# Output of a DFT surrogate for materials that may not exist (not calculations)

crystal	symmetry	case	theory	remark	result
rhombohedral actinium lanthanum telluride (AcLaTe₃)	No. 160	europium atom occupying a lanthanum lattice site	ML-DD-RSH-CAM	further charges may be stable	(0/1-) defect level above the top of the valence band 0.6 eV
a-IGTO (Sn:In:Ga = 47:33:20)	-	-	ML-DFT-r2SCAN	a learned potential made the glass	zero-frequency dielectric constant 15
monolayer MoSi2N4 on Cr(100)	-	-	ML-r2SCAN+rVV10 with HSE06 band edges	this method failed a lab check	n-type Schottky barrier 0.0 eV
amorphous silicon-antimony-selenium (54 at.% Si, 9 at.% Sb and 37 at.% Se)	-	-	ML-r2SCAN with HSE06's shift	a learned potential made the glass; this method failed a lab check	estimated Tauc gap 1.4 eV
hexagonal SiH₂₀C₂₂(112̄8)	No. 194	-	ML-DFT-r2SCAN	-	VBM depth below vacuum 4.9 eV
Pbcm TlF(001) on I-42d CuGaS2(101)	-	-	ML-r2SCAN+rVV10	this method failed a lab check	W_sep 0.5 J/m²
rhombohedral copper platinum sulfide (CuPt₄S₈)	No. 166	(0001)-oriented surface	ML-r2SCAN+rVV10	-	surface formation energy 0.4 J/m²
M'-GdTaO₄(001)/tetragonal AlGaAs₂(001) [zincblende (100)] interface	-	-	ML-r2SCAN+rVV10	this method failed a lab check	W_sep 0.8 J/m²
bilayer of VBr₂	-	-	ML-r2SCAN+rVV10	this method failed a lab check	work of separation W_sep 0.21 J/m²
monoclinic Ag₂SiS₃(101̄)/rhombohedral KLaTe₂(011̄2) interface	-	-	ML-r2SCAN+rVV10	this method failed a lab check	W_sep 0.5 J/m²
amorphous Hf-doped Nb₂O₅ (14 cation % Hf)	-	-	ML-r2SCAN+rVV10	a learned potential made the glass	Young's modulus of elasticity 72 GPa
cubic Mg₂Ge(111)/cubic K₂O(110)	-	-	ML-r2SCAN+rVV10 with HSE06 band edges	-	valence band offset ΔE_v (positive if lower in the substrate) 2.7 eV
orthorhombic silver tin fluoride (AgSn₂F₁₀)	No. 57	-	ML-DFT-r2SCAN	-	electron effective mass 9 m_e
CsK4Ga5Ge5O20	P-4	-	ML-DFT-HSE06	without LO-TO splitting	highest phonon wavenumber at q = 0 (without LO–TO splitting) 922 cm^-1
orthorhombic lanthanum molybdenum oxide (La₂Mo₃O₁₂)	No. 60	oxygen vacancy	ML-r2SCAN with HSE06 band edges	further charges may be stable	(1+/0) defect level above the top of the valence band 4.0 eV
1L-WSi₂N₄ contacted by Pt(111)	-	-	ML-r2SCAN+rVV10	-	W_ad (unrelaxed) 0.6 J/m²
tetragonal intermetallic LaAu₂InSn	No. 129	-	ML-DFT-r2SCAN	-	estimated E_gap 0.0 eV
MgGeO3	R-3	W on Ge's site, in the growth that favours it most	ML-r2SCAN with HSE06 band edges	further charges may be stable	midgap formation energy 0.9 eV
C10Zn10FeN4O10	P-1	-	ML-r2SCAN+rVV10	-	electron effective mass 2.7 m_e
InGaAs (12.5% In)/In₀.₂₅Al₀.₅₆₂₅Ga₀.₁₈₇₅P heterostructure on a (001) GaAs substrate	-	-	ML-HSE06 + SOC	this method failed a lab check	conduction band offset ΔE_c (positive if lower in the first layer) 0.2 eV
amorphous Sn45Ga41Mg14 oxide	-	-	ML-r2SCAN+rVV10	a learned potential made the glass	E_form -2.0 eV atom⁻¹
cubic InSb(111)A/orthorhombic SrGd₂O₄(001)	-	-	ML-r2SCAN+rVV10 with HSE06 band edges	4f levels left out	valence band offset ΔE_v (positive if lower in the substrate) 3.0 eV
HfIr2	P63/mmc	-	ML-PBEsol + SOC	-	electrical resistivity at 300 K 100 μΩ cm
rhombohedral cesium thallium vanadium chloride (CsTlV₂Cl₈)	No. 148	-	ML-r2SCAN+U+rVV10	-	electron effective mass 16 m_e
monoclinic aluminum tungsten sulfide (Al₂W₂S₉)	No. 14	-	ML-DFT-r2SCAN	without LO-TO splitting	highest phonon wavenumber at q = 0 (without LO–TO splitting) 552 cm^-1
Fm-3m YSe(100) on Fm-3m PbTe(111)	-	-	ML-r2SCAN+rVV10 with HSE06 band edges	this method failed a lab check	n-type Schottky barrier -0.7 eV
monoclinic C₆H₁₀Cl₄CuN₈	No. 14	-	ML-r2SCAN+rVV10	-	electron effective mass 13 m_e
rhombohedral RbErO₂(0001)/orthorhombic PbZrO₃(001)	-	-	ML-r2SCAN+rVV10 with HSE06 band edges	4f levels left out	valence band offset ΔE_v (positive if lower in the substrate) 2.5 eV
amorphous germanium-antimony-tellurium-sulfur (20 at.% Ge, 20 at.% Sb, 21 at.% Te and 39 at.% S)	-	-	ML-r2SCAN with HSE06's shift	a learned potential made the glass; this method failed a lab check	estimated Tauc gap 1.1 eV
a-B₂₀.₈Zr₁₉.₂O₄₀.₈N₁₉.₂	-	-	ML-DFT-r2SCAN	a learned potential made the glass	zero-frequency dielectric constant 15
monoclinic Sr₂SiO₄	No. 14	oxygen self-interstitial	ML-r2SCAN with HSE06 band edges	further charges may be stable	(0/1-) defect level above the top of the valence band 2.8 eV
Pd(001) deposited on ThO₂(111)	-	-	ML-r2SCAN+rVV10 with HSE06 band edges	-	n-type Schottky barrier 3.1 eV